Machine-learning estimates, not calculations

crystal, method, work of separation [J/m²]
cubic LaPt2 (110)/cubic PrCd (110) stack, ML-predicted r2SCAN+rVV10, 2.66